Machine-learning estimates, not calculations

- Cmcm CsCuO(110) on Fm-3m CaF2(111): surrogate r2SCAN+rVV10 work of separation per unit area 0.2 J/m2
- rhombohedral Ti8C5 (0001) on cubic LaRh2 (111): surrogate r2SCAN+rVV10 work of separation per unit area 3.2 J/m2
- Pm-3m ErMg(110) on R-3m KLaO2(10-14): surrogate r2SCAN+rVV10 (remark: this method failed a lab check: work of separation) work of separation per unit area 0.9 J/m2
- F-43m ZnS(100) on P-43m Cu3NbS4(110): surrogate r2SCAN+rVV10 work of separation per unit area 0.7 J/m2
- cubic TbTe (100) on orthorhombic Cu3Al (001): surrogate r2SCAN+rVV10 work of separation per unit area 1.4 J/m2
- rhombohedral PtCoO2 (0001) on cubic Pb (111): surrogate r2SCAN+rVV10 work of separation per unit area 3.8 J/m2
- tetragonal Zr3GeO8 (101) on monoclinic SnNb2O6 (100): surrogate r2SCAN+rVV10 work of separation per unit area 1.2 J/m2
- Pm-3m LuPd(100) on I4/mmm NbPd3(001): surrogate r2SCAN+rVV10 work of separation per unit area 3.6 J/m2
- hexagonal NbN (10-11) on hexagonal ZrTe (10-11): surrogate r2SCAN+rVV10 work of separation per unit area 3 J/m2
- cubic ZrRh3 (110) on TaN (10-11) [P-6m2]: surrogate r2SCAN+rVV10 work of separation per unit area 5 J/m2
- tetragonal NbPd3 (101) on cubic AlAs (110): surrogate r2SCAN+rVV10 (remark: this method failed a lab check: work of separation) work of separation per unit area 2.7 J/m2
- hexagonal Ru (10-11) on trigonal Ta2C (0001): surrogate r2SCAN+rVV10 work of separation per unit area 6.2 J/m2
- Ti(0001) on YOF(0001) (rhombohedral oxyfluoride structure): surrogate r2SCAN+rVV10 (remark: this method failed a lab check: a work of adhesion's change between two substrates) interface separation energy 0.9 J/m2
- monoclinic ScTaO4 (11-1) on orthorhombic Ba2ZnAs2 (010): surrogate r2SCAN+rVV10 work of separation per unit area 0.7 J/m2
- orthorhombic NiGe (001) on hexagonal Mo2GaC (10-12): surrogate r2SCAN+rVV10 work of separation per unit area 2.7 J/m2
- K(110) on AlPO4(10−12) (berlinite structure): surrogate r2SCAN+rVV10 (remark: this method failed a lab check: a work of adhesion's change between two substrates) interface separation energy 0.5 J/m2